Predictions of a model fitted to DFT (not first-principles results)

[ML-r2SCAN on a learned potential's paths] Al₂SnO₅ in No. 8, tin vacancy diffusion, ion charge: 2, path: the easiest: diffusion barrier = 1.94 eV
[ML-r2SCAN+U] Co₆VO₁₂ in No. 148: estimated bandgap energy = 0.19 eV
[ML-r2SCAN] Na₄In₃AlS₈ in No. 166: conduction-band effective mass = 0.44 m_e
[ML-r2SCAN+rVV10 with HSE06 band edges] trigonal MgO₂H₂(0001)/trigonal magnesium iodide (0001) stack: valence band discontinuity ΔE_v (positive if higher in the film) = 1.09 eV
[ML-r2SCAN+rVV10] CaHI in Cc: conduction-band effective mass = 0.80 m_e
[ML-r2SCAN+rVV10] amorphous Si48Sc28La24 oxide (remark: a learned potential made the glass): elastic modulus = 86 GPa
[ML-r2SCAN+rVV10 with HSE06 band edges] tetragonal Ba₂ZnN₂(110)/orthorhombic V₂MoO₈(100) stack: valence band discontinuity ΔE_v (positive if higher in the film) = 1.28 eV
[ML-r2SCAN] Ni₆₃Lu₁₄La₁₀B₁₃ amorphous alloy (at.%) (remark: a learned potential made the glass; the modulus is about 15% above a fully relaxed glass's): elastic modulus = 83 GPa
[an ML model of a dielectric-dependent hybrid + SOC] Ba₀.₅Sr₀.₅Ti₀.₅Ge₀.₅O₃/strontium titanate interface, coherently strained to (001)-oriented KSbO₃ (remark: this method failed a lab check): valence band discontinuity ΔE_v (positive if higher in the first layer) = -0.11 eV
[ML-r2SCAN] K₃Na₂AgSe₂O₇ in No. 4 (remark: without LO-TO splitting): highest phonon wavenumber at q = 0 (without LO–TO splitting) = 788 cm-1
[ML-r2SCAN] CeFeCo in Imma, (013) surface: E_vac − E_F = 3.04 eV
[ML-r2SCAN] Pd₃Zr/a-Al₂O₃ (remark: a learned potential made the glass; this method failed a lab check): eWF = 4.42 eV